At the ML model of a learned potential level, amorphous Al56Mg33S6Ti5 oxide shows a density of 2.90 g/cm³. According to ML-PBEsol with spin–orbit coupling, monoclinic copper titanium sulfide CuTi2S4 in C2/m, #12 has a phonon-limited resistivity at 300 K of 81 μΩ cm. According to ML-DFT (PBEsol), orthorhombic potassium platinum oxide KPt3O6 in Cmmm, #65 has a phonon-limited resistivity at 300 K of 22.1 μΩ cm. At the ML-r²SCAN+rVV10 level, Co at infinite dilution in rhombohedral Bi in R-3m, #166 shows a heat of solution from its element of 2.28 eV. According to ML-DFT (r2SCAN), the (010) facet of orthorhombic Li2Se·5H2O in Cmcm, #63 has a surface energy of 0.24 J/m². At the ML-r²SCAN+rVV10 with HSE06 band edges level, a hexagonal K3As (10-10)/orthorhombic Gd3NbO7 (111) stack (remark: 4f levels left out) shows a valence offset (film less substrate) of 2.84 eV. According to ML-hybrid DFT (HSE06), trigonal BiHfSbO6 in P-31c, #163 has an electronic permittivity of 4.48. At the ML-r²SCAN+rVV10 with HSE06 band edges level, a cubic Li3NbO4 (110)/monoclinic AlGa3N4 (010) [wurtzite (11-20)] stack shows a valence offset (film less substrate) of -1.79 eV. At the ML-hybrid DFT (HSE06) level, Cd2OS in P4/nmm shows a predicted band gap of 1.19 eV. According to ML-r²SCAN+rVV10 with HSE06 band edges, the Au (100)–monolayer SnSe interface (remark: this method failed a lab check) has an electron barrier of 0.85 eV. According to ML-r²SCAN+rVV10, the (001) facet of monoclinic ZrTe2S6 in C2/m, #12 (from the bulk band edges) has an ionization energy of 5.92 eV. According to ML-DFT (r2SCAN), the (310) facet of orthorhombic Ge2Se5 in C222_1, #20 has a surface energy of 0.19 J/m². According to ML-r²SCAN+rVV10 with HSE06 band edges, Pnma LaAsTe(001) on Pm-3m PbTiO3(110) has a valence offset (film less substrate) of 2.46 eV. At the ML-DFT (r2SCAN) level, a Ca3Au/Si (111) Schottky contact, with In segregated at the interface shows an interface energy of -0.15 J/m². At the ML-r²SCAN+rVV10 level, orthorhombic Ni2Ge (101)/cubic CaO (100), fit 2 (remark: this method failed a lab check) shows a work of separation of 1.12 J/m². At the ML-DFT (r2SCAN) level, orthorhombic intermetallic Ru2Ti in Cccm, #66 shows a plasma frequency of 4.56 eV.